crystal & symmetry & functional & sum of infrared (IR) band intensities [km/mol] \\
\hline
BaCd6IrRhO12 & P-1 & ML-PBEsol+U & 16463 \\
OsFeBr$_{6}$ & R$\bar{3}$ & ML-r2SCAN+U and HSE06 & 1033 \\
W$_{2}$Zr$_{3}$O$_{12}$ & Pbcn & ML-DFT-r2SCAN & 25042 \\
Mg2BSbN4 & Pmn21 & ML-DFT-r2SCAN & 8116 \\
CsDyZnSe3 & No. 63 & ML-r2SCAN+rVV10 and r2SCAN & 961 \\
SnHfH$_{6}$ & R$\bar{3}$m & ML-r2SCAN+U and HSE06 & 12224 \\
CoCrTiP$_{3}$O$_{12}$ & R3c & ML-r2SCAN+U and HSE06 & 22832 \\
CuRa$_{2}$Si$_{2}$O$_{7}$ & P$\bar{3}$m1 & ML-r2SCAN and HSE06 & 8075 \\
Cd$_{2}$Si$_{2}$AsP$_{3}$ & C2 & ML-DFT-r2SCAN & 2816 \\
Zn$_{2}$LiKO$_{3}$ & P4$_{2}$/mnm & ML-DFT-r2SCAN & 3097 \\
TeP$_{5}$Ir$_{2}$Rh & P$\bar{1}$ & ML-DFT-r2SCAN & 3602 \\
Be$_{2}$Sm$_{4}$SiTe$_{2}$O$_{8}$ & P2$_{1}$ & ML-DFT-r2SCAN & 13770 \\